## CaBr2 in P-62m, temperature: 300 K
ML-r2SCAN+rVV10 results
frequency ω at which the normalized cumulative κL reaches 50%: 43.0 1/cm

## AgUS3 in C2/m, temperature: 300 K
ML-r2SCAN+rVV10 results
frequency ω at which the normalized cumulative κL reaches 50%: 32.5 1/cm